Approximate values: calculated results with some random noise added.

For monolayer WSSe (Se side down) on TiC(100), we find the approximate r2SCAN+rVV10 unrelaxed work of separation W_sep to be about 0.7 J/m².
Next is an Al-for-Si substitution neighboring an O-for-C substitution in β-SiC (remark: Al_Si(0) may not be converged), where approximate hybrid DFT (HSE06) puts the complex binding energy (isolated defects minus complex) for neutral defects at about 2.80 eV.
This section concerns substitutional As on the N site at the In0.25Ga0.75N/GaN(0001) interface (0.71×10¹⁴ cm⁻²), whose dopant energy at the interface relative to that in bulk GaN in approximate DFT (r2SCAN) is about -0.66 eV.
For reference, the approximate hybrid DFT (HSE06) metastable transition level ε(3+/2+) measured down from the CBM for N on O's site next to a vacancy of Mg in MgO (Fm-3m) (remark: N_O–v_Mg(+3) can rearrange into a lower defect; N_O–v_Mg can rearrange into a lower defect) is about 5.36 eV.
Checked the approximate hybrid DFT (HSE06) metastable transition level ε(0/1−) measured from the VBM for a C-for-O substitution neighboring the H interstitial in monoclinic Ga2O3 and got about 2.63 eV.
The predicted ΔEc (PtTeSe relative to InSe) for PtTeSe on InSe, using approximate r2SCAN+rVV10 with HSE06 band edges, is about -0.41 eV.
According to approximate r2SCAN+rVV10, the unrelaxed work of separation W_sep for the Co(0001)–TiS3 monolayer interface (remark: the sheet didn't stay whole) equals about 2.2 J/m².
For a Si-for-Al substitution neighboring an O-site vacancy in theta-Al2O3 (C2/m, monoclinic), the complex binding energy (isolated defects minus complex) for neutral defects at the approximate hybrid DFT (HSE06) level of theory is 1.28 eV.
Method: approximate hybrid DFT (HSE06); property: migration energy in the (0 0 1) plane; structure: diffusion of Al-site La via Al vacancies in wurtzite AlN (P63mc, hexagonal, 3- charge state); value: 3.69 eV.
We consider Hf on Al's site next to interstitial N in wurtzite AlN (P63mc), for which the approximate PBE0 complex binding energy (isolated defects minus complex) for Hf_Al^1+ + N_i^0 → (Hf_Al–N_i)^1+ is 0.62 eV.
Density functional theory with approximate PBE0 puts the transition level ε(1−/2−) measured from the VBM for a Cl-for-O substitution neighboring the H interstitial in monoclinic ZrO2 (P21/c, monoclinic) (remark: at or just beyond a band edge in HSE06) at about 5.43 eV.
